Calculated results with some random noise added

[approximate HSE06] zinc-blende GaAs, one Ga atom in place of a host As atom and the B-on-Ga substitution side by side (remark: B_Ga–Ga_As can rearrange into a lower defect; at or just beyond a band edge in HSE06): E(+2/+1) − E_VBM = 0.28 eV
[approximate HSE06] hafnon, HfSiO4, complex of nitrogen at an oxygen site and a H_i interstitial (remark: N_O–H_i(-2) is lower with its parts further apart): transition level above valence band (0/-2) = 6.65 eV
[approximate HSE06] monoclinic HfO2, Ba on Hf's site next to W on Hf's site: ε(-1/-2) above the valence band maximum = 3.88 eV
[approximate HSE06] La2O3 (space group P-3m1), aluminum migration by the interstitial mechanism, hexagonal, charge +3 (remark: The lowest form distorts the whole of the smaller supercell, so paths through it had only the larger one's lighter search; The lowest form's or the saddle's largest moves, in the smaller cell and then in HSE06, add up to over 0.8 Å, so HSE06's value is less sure): migration enthalpy (within the (0 0 1) plane) = 1.39 eV
[approximate HSE06] Hf0.5Zr0.5O2 in hafnia's polar orthorhombic form, with Hf and Zr in alternate (001) planes, W_Hf-V_Zr pair (remark: the host may rearrange around W_Hf–v_Zr(+1); a level of W_Hf–v_Zr may be missing): transition level above valence band (+1/0) = 1.73 eV
[approximate HSE06] c-In2O3, nearest-neighbor pair of a F atom at an interstitial site and a Zn_In substitution (remark: Zn_In–F_i(0) can rearrange into a lower defect; the host may rearrange around Zn_In–F_i(0); Zn_In–F_i can rearrange into a lower defect; F_i can rearrange into a lower defect): binding energy in the neutral charge state = 0.22 eV
[approximate r2SCAN] SiC (space group P63mc), +1 state of vacancy-assisted Te on Si sites (with V_Si), 4H, unpaired electrons: 1: migration energy (within the (0 0 1) plane) = 5.81 eV
[approximate HSE06] corundum (Al2O3), Ga at a site normally held by Al and a single O interstitial on neighbouring sites (remark: some electrons of Ga_Al–O_i(-4) may be the host's own; Ga_Al–O_i(-4) may not be converged): E_C − ε(-2/-4) = 0.6 eV
[approximate HSE06] C (space group Fd-3m), As at a C site: transition level above valence band (+1/0) = 5.24 eV
[approximate HSE06] monoclinic ZrO2, complex of an empty O lattice site and a single N atom replacing O at nearest-neighbour separation: energy of the +4/+1 transition below the conduction band bottom = 3.71 eV
[approximate HSE06] diamond-cubic Ge (space group Fd-3m), Bi_Ge-Bi_Ge complex: complex binding energy, Bi_Ge(+1) + Bi_Ge(+1) + 2 e⁻ → Bi_Ge–Bi_Ge(0) = 0.14 eV
[approximate HSE06] elemental silicon, Au on a lattice site next to vanadium in an interstitial position: transition level ε(+1/+2) measured from the VBM = 0.6 eV
[approximate HSE06] ZnS (space group F-43m), Cl on interstitial sites [-1], zinc-blende: activation energy for migration (in all three dimensions) = 0.21 eV
[approximate HSE06] α-quartz SiO2 (space group P3221), 1NN complex of substitutional S on the O site with a vacant O site (remark: S_O–v_O(+2) has rearranged away from the named sites; S_O–v_O(+2) may not be converged): pair binding energy at total charge +2 = 0.83 eV
[approximate HSE06] crystalline InGaZnO4, with Ga and Zn ordered in rows, Sn_In-H_i complex: binding energy (Fermi level at mid-gap) = -0.71 eV
[approximate HSE06] beta-Si3N4 (space group P63/m), single N vacancy directly beside O substituting for N (remark: the host may rearrange around O_N–v_N(-4); O_N–v_N(-4) may not be converged; the host may rearrange around O_N(-3); some electrons of O_N(-3) may be the host's own): fixed-charge binding energy for O_N(-3) + v_N(-1) → O_N–v_N(-4) = 1.1 eV
[approximate r2SCAN] SnO2 (space group P42/mnm), Ta_Sn–V_Sn complex [-3], rutile: kinetic barrier to long-range diffusion (along [0 0 1]) = 3.86 eV
[approximate HSE06] α-GaN, 1NN complex of Al substituting for Ga with an empty N lattice site: neutral binding energy = -0.78 eV
[approximate HSE06] molybdenite (MoS2) (space group P63/mmc), single Ti atom replacing Mo as a nearest neighbour of an interstitial H atom: charge-conserving binding energy for Ti_Mo(-2) + H_i(+1) → Ti_Mo–H_i(-1) = 1.46 eV
[approximate r2SCAN] BN, interstitial Cl [+1], zinc-blende: energy barrier for diffusion (excluding formation) (in all three dimensions) = 2.86 eV
[approximate HSE06] bixbyite Sc2O3, interstitial Ca atom carrying total charge +2: rate-limiting migration barrier (in all three dimensions) = 2.47 eV
[approximate HSE06] β-Ga2O3, In on Ga's site next to N on O's site (remark: In_Ga–N_O(+5) can rearrange into a lower defect; the host may rearrange around In_Ga–N_O(+5); In_Ga–N_O(+5) may not be converged; In_Ga–N_O(+4) can rearrange into a lower defect; In_Ga–N_O(+4) has rearranged away from the named sites; In_Ga–N_O(+4) may not be converged; the host may rearrange around In_Ga–N_O(+4)): +5/+4 ionization level above the VBM = 0.22 eV
[approximate HSE06] zinc-blende ZnSe, extra, interstitial H atom beside a Cl atom occupying a Se site (remark: Cl_Se–H_i(+2) is lower with its parts further apart): transition level below conduction band (+2/0) = 0.96 eV
[approximate HSE06] CuAu-I ordered InGaAs2 (space group P-4m2), complex of Te in place of one As atom and a V_Ga vacancy, an ordered alloy (remark: v_Ga can rearrange into a lower defect): binding energy of the neutral pair = 1.25 eV
[approximate HSE06] rutile TiO2, complex of Mg substituting for Ti and the Al_Ti substitutional defect at nearest-neighbour separation (remark: sensitive to the host's soft mode; the host may rearrange around Al_Ti–Mg_Ti(+1)): thermodynamic charge transition level (+1/0) from the valence band = 0.24 eV
[approximate r2SCAN] quartz-type GeO2, interstitial Fe atoms in charge state +3, unpaired electrons: 5: long-range migration barrier (along [0 0 1]) = 0.34 eV
[approximate HSE06] bulk 2H-WSe2, N_Se-Re_W complex (remark: the donor level of Re_W is probably too deep): charge-neutral pair binding energy = 0.87 eV
[approximate HSE06] ZnO (space group P63mc), vacancy-mediated F diffusion, wurtzite, on O's site, paired with a vacancy of O, charge +3 (remark: The guest and the vacancy have formal charges of one sign, so they may repel, and be kept together only by the definition; The lowest form's or the saddle's largest moves, in the smaller cell and then in HSE06, add up to over 0.8 Å, so HSE06's value is less sure): energy barrier for diffusion (excluding formation) (within the (0 0 1) plane) = 1.69 eV
[approximate HSE06] tungstenite (WS2) (space group P63/mmc), N occupying one S site as a nearest neighbour of a vacancy on the W sublattice: E(-1/-2) − E_VBM = 0.65 eV